Learned estimates of DFT results for possibly hypothetical materials (not simulated directly):

ML-r2SCAN with HSE06 band edges run on Si(110) contacted by Pd2Ga (remark: this method failed a lab check) finished: electron barrier height = 0.60 eV
ML-r2SCAN on a learned potential's paths run on CaCu6Ge2 (P2/m, #10), Ca interstitial migration, path: the easiest finished: diffusion barrier = 0.63 eV
ML-r2SCAN run on YMgB5O10 (P21/c, #14) finished: predicted energy gap = 6.51 eV
ML-r2SCAN+rVV10 run on glassy As–Sb–S (8 at.% As, 65 at.% Sb and 27 at.% S) (remark: a learned potential made the glass) finished: energy of formation ΔEf = 0.00 eV per atom
ML-r2SCAN run on Ca2BiP2O12 (Cm) finished: effective mass of holes = 7.8 m_0
ML-r2SCAN run on Mg2Pt4Ge (P4/mmm) finished: heat of formation = -0.69 eV per atom
ML-HSE06 run on glassy Al-Si-Sr-O-N (cation ratio Al:Si:Sr = 53:40:7, N/(N+O) = 0.4) (remark: a learned potential made the glass) finished: predicted Eg including tail states = 4.16 eV
ML-r2SCAN+rVV10 with HSE06 band edges run on film of triclinic Ca2V2O7(100) on cubic Gd2Sn2O7(110) (remark: 4f levels left out) finished: valence band offset ΔEv (positive if lower in Gd2Sn2O7) = -0.52 eV
ML-r2SCAN+U+rVV10 run on K2NiCl2F2 (C2/m, #12) (remark: without LO-TO splitting) finished: maximum zone-center phonon frequency (no LO-TO splitting) = 415 cm^-1
ML-r2SCAN+rVV10 run on monoclinic ZrO2(11-1) with a hexagonal BN(0001) overlayer (remark: this method failed a lab check) finished: work of separation W_sep = 0.44 J/m²
an ML model of a dielectric-dependent hybrid + SOC run on SrZr0.5Hf0.5O3/SrTiO3 on PrScO3(001) (remark: this method failed a lab check) finished: valence band offset ΔEv (positive if lower in SrTiO3) = -0.89 eV
ML-r2SCAN run on Sc3CdC(110) surface (Pm-3m, #221) finished: work function = 2.74 eV